Calculated results with some random noise added

hafnium dioxide [No. 29], Sc–F complex ($\mathrm{Sc_{Hf}}$–$\mathrm{F_{O}}$) / approximate HSE06 / transition level (0/−2) above E$_v$: 5.62 eV